A fitted model's guesses for possibly hypothetical materials (not simulated directly):

Formula, Functional, Remark, Estimated optical band gap Eg from the Tauc plot [eV]
"amorphous lutetium-germanium-tellurium (10 at.% Lu, 11 at.% Ge and 79 at.% Te)", ML-r2SCAN with HSE06's shift, a learned potential made the glass; this method failed a lab check, 0.7